# Learned estimates of DFT results for possibly hypothetical materials (not calculations)

amorphous B54Ti46 at 1.830 g/cm³; ML-r2SCAN+rVV10 (remark: a learned potential made the glass); formation energy -0.4 eV/atom
Ba2Gd3As10Os6W4 [I4/mmm, No. 139]; ML-r2SCAN; bulk modulus 101 GPa
Cs3La3Tm2Mg3Te13 [P21/c, No. 14]; ML-r2SCAN+rVV10; bulk modulus 27 GPa
Au2GeS3 [Cmc21]; ML-r2SCAN; electronic permittivity by r2SCAN 6.8
Hf2Ti2Zn2Ga2Ru [Fm-3m]; ML-r2SCAN; formation energy -0.4 eV per atom
Ca3LuGa6Ir9Ru2 (31-1) surface [Cm, No. 8]; ML-r2SCAN; surface energy 1.7 J/m²
GeNbSe4 [P63/mmc]; ML-r2SCAN+rVV10; predicted band gap 0.0 eV
CuRh2O4 [Fmm2]; ML-r2SCAN+U; shear modulus 53 GPa